Estimates, from a fitted model

Columns: ML-estimated band gap [eV]; ML-estimated bulk modulus [gigapascals]; ML-estimated Debye characteristic temperature [kelvin]; ML-estimated thermal conductivity [W/mK]; ML-estimated melting temperature T_m [K]
PrTeF | 1.56 75 260 2.28 1729
Si0.6P0.4 | 1.30 59 500 15.6 1339
NiS$_{1.37}$O$_{0.63}$ (Pa$\bar{3}$) | 0.85 91 420 4.71 1170
Si$_{0.2}$Ge$_{0.8}$O$_{2}$ | 5.52 58 420 6.4 1337
Cd$_{0.46}$Hg$_{0.54}$Se | 0.70 52 160 1.21 1169
YbHg$_{2}$P$_{2}$ | 0.70 64 190 2.03 1073
ZnAl$_{0.83}$Ga$_{1.17}$O$_{4}$ | 5.29 197 620 8.4 2010
Dy$_{3}$Si$_{2}$O$_{7}$Cl$_{3}$ | 6.43 92 370 3.01 1754